Estimates for ideal, clean interfaces

P-62m Pd2Si(0001) on Fm-3m DyH2(111) was studied in surrogate r2SCAN+rVV10, where its interfacial work of separation equals 2.77 J m⁻².